Surrogate-model predictions for real and hypothetical materials (not calculations).

Formula	Functional	Remark	n-type Schottky barrier height [eV]
Nb₃Au/InAlAs₂(001)	ML-r²SCAN with HSE06 band edges	this method failed a lab check	0.6
RuAl on CdTe(001)	ML-r²SCAN with HSE06 band edges	this method failed a lab check	0.5
TiRh₃/ZnO(10-10)	ML-r²SCAN with HSE06 band edges	this method failed a lab check	-0.2
HfSn on H-terminated diamond(001)	ML-r²SCAN with HSE06 band edges	this method failed a lab check	4.9
AgZn on Si(001), with segregated As	ML-r²SCAN with HSE06 band edges	this method failed a lab check	0.4
ScCu2Ga on H-terminated diamond(110)	ML-r²SCAN with HSE06 band edges	this method failed a lab check	4.8
PdCoO₂/ZnO(0001)	ML-r²SCAN with HSE06 band edges	this method failed a lab check	1.4
NbCr₂/AlN(000-1)	ML-r²SCAN with HSE06 band edges	this method failed a lab check	1.9